Bear in mind that ZnHg2O3 has an ML-estimated direct bandgap of 2.7 eV.